1. Ti(0001) bonded to Ti-terminated PbTiO<sub>3</sub>(100): ML-r²SCAN+rVV10 with HSE06 band edges Φ<sub>Bn</sub> 0.24 eV
2. Cu3Au(111) on CeO2(111) (fluorite structure): ML-r²SCAN+rVV10 with HSE06 band edges Φ<sub>Bn</sub> 0.82 eV
3. CuAu(101) bonded to Li<sub>2</sub>O(111): ML-r²SCAN+rVV10 with HSE06 band edges Φ<sub>Bn</sub> 5.21 eV
4. Cu(111) bonded to Sr-terminated SrZrO<sub>3</sub>(101): ML-r²SCAN+rVV10 with HSE06 band edges Φ<sub>Bn</sub> 1.99 eV
5. La(111) bonded to LiF(110): ML-r²SCAN+rVV10 with HSE06 band edges Φ<sub>Bn</sub> 4.36 eV
6. Fe(110) bonded to LiTaO<sub>3</sub>(10−10): ML-r²SCAN+rVV10 with HSE06 band edges Φ<sub>Bn</sub> 1.13 eV
7. Ir(111) on KTaO3(110) (cubic perovskite structure): ML-r²SCAN+rVV10 with HSE06 band edges Φ<sub>Bn</sub> 0.14 eV
8. Li(110) bonded to Ta<sub>2</sub>O<sub>5</sub>(111): ML-r²SCAN+rVV10 with HSE06 band edges Φ<sub>Bn</sub> 0.40 eV
9. Pd(111) bonded to K-terminated KMgF<sub>3</sub>(001): ML-r²SCAN+rVV10 with HSE06 band edges Φ<sub>Bn</sub> 5.92 eV
10. Pb(001) bonded to quartz-type GeO<sub>2</sub>(0001): ML-r²SCAN+rVV10 with HSE06 band edges Φ<sub>Bn</sub> 0.18 eV
11. Ti(0001) bonded to tetragonal zirconia-type ZrO<sub>2</sub>(101): ML-r²SCAN+rVV10 with HSE06 band edges Φ<sub>Bn</sub> 1.14 eV
12. Pt(111) bonded to MgO(110): ML-r²SCAN+rVV10 with HSE06 band edges Φ<sub>Bn</sub> 3.63 eV
13. Au(111) bonded to Mg<sub>2</sub>SiO<sub>4</sub>(100): ML-r²SCAN+rVV10 with HSE06 band edges Φ<sub>Bn</sub> 4.39 eV
14. Al(001) bonded to Sr-terminated SrHfO<sub>3</sub>(010): ML-r²SCAN+rVV10 with HSE06 band edges Φ<sub>Bn</sub> 1.44 eV
15. Li(110) bonded to KCl(110): ML-r²SCAN+rVV10 with HSE06 band edges Φ<sub>Bn</sub> 1.05 eV
16. RuAl(110) bonded to Y<sub>2</sub>O<sub>3</sub>(110): ML-r²SCAN+rVV10 with HSE06 band edges Φ<sub>Bn</sub> 2.31 eV